Task: estimate the ML-r2SCAN+SOC result for SnBe2SiN4 (P-4).
Answer: VB spin-splitting coefficient α 0.0768 eV Å

Task: estimate the ML-r2SCAN+SOC result for Ca3MgSi2O8 (P-3m1).
Answer: VB spin-splitting coefficient α 0.0000 eV Å

Task: estimate the ML-r2SCAN+SOC result for Ga3Tl5Se7 (C2/m).
Answer: VB spin-splitting coefficient α 0.0000 eV Å

Q: What does ML-r2SCAN+SOC give for C13H20O7 (P2_1)?
A: The VB spin-splitting coefficient α is 0.0024 eV Å.

Task: estimate the ML-r2SCAN+SOC result for CdTl2F4 (I4/mmm).
Answer: VB spin-splitting coefficient α 0.0000 eV Å

Q: What does ML-r2SCAN+SOC give for PdCs2I6 (Fm-3m)?
A: The VB spin-splitting coefficient α is 0.0000 eV Å.

Q: What does ML-r2SCAN+SOC give for Tc2BeSb2O2F22 (C2/m)?
A: The VB spin-splitting coefficient α is 0.0000 eV Å.

Task: estimate the ML-r2SCAN+SOC result for zinc fluorozirconate (R-3).
Answer: VB spin-splitting coefficient α 0.0000 eV Å